Estimates for ideal, clean interfaces

ZnSiAs₂(110) deposited on ZnAs(010) by surrogate r2SCAN+rVV10 => interface separation energy 1.1 J/m2
cubic ZrO₂(111) deposited on KMgF₃(110) by surrogate r2SCAN+rVV10 => interface separation energy 0.8 J/m2
Mo₂C(010) deposited on HgIn(01-12) by surrogate r2SCAN+rVV10 => interface separation energy 2.4 J/m2
monoclinic Ga₂O₃(100) deposited on TiCoSb(110) by surrogate r2SCAN+rVV10 => interface separation energy 1.2 J/m2
t-ZrO₂(100) deposited on Sr₃P₂O₈(0001) by surrogate r2SCAN+rVV10 => interface separation energy 1 J/m2
Fd-3m Pd13Te3(111) on Cmcm CaAg(010) by surrogate r2SCAN+rVV10 => interface separation energy 2.9 J/m2
Fm-3m LaBi(100) on P63/mmc La(0001) by surrogate r2SCAN+rVV10 => interface separation energy 1.5 J/m2
hexagonal ZnS(10-10) [4H polytype] deposited on Ag₂ZnSiS₄(010) by surrogate r2SCAN+rVV10 => interface separation energy 0.6 J/m2
Pt(111) deposited on CrSb(0001) by surrogate r2SCAN+rVV10 => interface separation energy 4 J/m2
Zr₂Si(211) deposited on Ag₂F(10-10) by surrogate r2SCAN+rVV10 => interface separation energy 3.2 J/m2
Fd-3m Pd13Te3(111) on R-3m Bi2Te2Se(0001) by surrogate r2SCAN+rVV10 (remark: this method failed a lab check: work of separation) => interface separation energy 1.5 J/m2
HfMo₂(110) deposited on LiCl(100) by surrogate r2SCAN+rVV10 (remark: this method failed a lab check: work of separation) => interface separation energy 0.8 J/m2